These calculated values have been blurred a little, so none is exact

{"compound": "CdTe", "space_group": "F-43m", "system": "Cu migration by the interstitial mechanism, zinc-blende, charge +1", "method": "approximate HSE06", "E_mig for 3D diffusion [eV]": 0.55}
{"compound": "polar orthorhombic HfO2", "space_group": "Pca21", "system": "interstitial Br diffusion, 1+ charge state", "method": "approximate r²SCAN", "[1 0 0] migration barrier [eV]": 1.43}